Machine-learning estimates, not calculations

Within surrogate r2SCAN meta-GGA, Mnᵢ migration in diamond-cubic C (+3 charge state) is found to have a migration barrier of 2.73 eV.